Machine-learning estimates, not calculations

| compound | functional | interface separation energy [J/m2] |
|---|---|---|
| Pm-3m SrTl(111)/Fm-3m NbN(100) | ML-estimated r2SCAN+rVV10 | 1.22 |